ML estimates for real and hypothetical materials (not simulated directly)

indium aluminum nitride (InAlN$_{2}$) (Pna2$_{1}$), Si$_{Al}$ / ML-hybrid DFT (HSE06) (remark: further charges may be stable) / ε(1+/0) − E$_{v}$ 2.7 eV